## BaAg2GeTeS3(001) surface (space group Cm)
ML-r²SCAN results
specific surface energy: 0.4 J/m^2

## Ti2CCl2/MoSSe monolayer (S side down) junction
ML-r2SCAN+rVV10 results
unrelaxed W_sep: 0.3 J/m^2